## MnAu (P4/mmm, no. 123)
ML-r²SCAN results
LSPR quality factor −ε′/ε″ (λ = 633 nm): 0.24

## Ba4AuIn3 (P4/mmm, no. 123)
ML-r²SCAN results
LSPR quality factor −ε′/ε″ (λ = 633 nm): 0.53

## La4Ni2Zn3 (P2/m, no. 10)
ML-r²SCAN results
LSPR quality factor −ε′/ε″ (λ = 633 nm): 0.24

## MnCo4Ru (F-43m, no. 216)
ML-r²SCAN results
LSPR quality factor −ε′/ε″ (λ = 633 nm): 0.12

## La9Te (P2/m, no. 10)
ML-r2SCAN+rVV10 results
LSPR quality factor −ε′/ε″ (λ = 633 nm): 0.55

## Sc5Ga (Amm2)
ML-r²SCAN results
LSPR quality factor −ε′/ε″ (λ = 633 nm): 0.07

## PdMg6Zn2 (Immm, no. 71)
ML-r²SCAN results
LSPR quality factor −ε′/ε″ (λ = 633 nm): 1.60

## La12Cu3AgPt3Au3 (P3m1)
ML-r²SCAN results
LSPR quality factor −ε′/ε″ (λ = 633 nm): 0.75

## Zr7Ir12 (P-31m, no. 162)
ML-r²SCAN results
LSPR quality factor −ε′/ε″ (λ = 633 nm): 0.00

## ordered Mg4.5Zn0.5AlAg3 (P1, no. 1)
ML-r²SCAN results
LSPR quality factor −ε′/ε″ (λ = 633 nm): 1.19

## Ni8B (I4/mmm, no. 139)
ML-r²SCAN results
LSPR quality factor −ε′/ε″ (λ = 633 nm): 0.57

## Mg4TiAu5 (P4/mmm, no. 123)
ML-r²SCAN results
LSPR quality factor −ε′/ε″ (λ = 633 nm): 1.08

## ScTiZn2 (Fm-3m, no. 225)
ML-r²SCAN results
LSPR quality factor −ε′/ε″ (λ = 633 nm): 0.05

## Ge10Te8SO (I4/mmm, no. 139)
ML-r2SCAN+rVV10 results
LSPR quality factor −ε′/ε″ (λ = 633 nm): 0.38

## EuRu2P2 (I4/mmm)
ML-r²SCAN results
LSPR quality factor −ε′/ε″ (λ = 633 nm): 0.00

## Hf4ZnFe (C2/m, no. 12)
ML-r²SCAN results
LSPR quality factor −ε′/ε″ (λ = 633 nm): 0.01

## Ti2As (P-62m, no. 189)
ML-r²SCAN results
LSPR quality factor −ε′/ε″ (λ = 633 nm): 0.28

## Y3In3Si3Au13 (Cmmm)
ML-r²SCAN results
LSPR quality factor −ε′/ε″ (λ = 633 nm): 0.47

## CaPd4Al3 (R-3m, no. 166)
ML-r²SCAN results
LSPR quality factor −ε′/ε″ (λ = 633 nm): 1.15

## ScVGe4 (Amm2, no. 38)
ML-r²SCAN results
LSPR quality factor −ε′/ε″ (λ = 633 nm): 0.00

## MgCu2Hg9Ir10Pb3 (R3m, no. 160)
ML-r²SCAN results
LSPR quality factor −ε′/ε″ (λ = 633 nm): 0.18

## MgIr2Ge (Cmcm, no. 63)
ML-r²SCAN results
LSPR quality factor −ε′/ε″ (λ = 633 nm): 0.12

## Ba3Au4Sn4 (Immm, no. 71)
ML-r²SCAN results
LSPR quality factor −ε′/ε″ (λ = 633 nm): 0.37

## Y4IrNi (C2/m, no. 12)
ML-r²SCAN results
LSPR quality factor −ε′/ε″ (λ = 633 nm): 0.13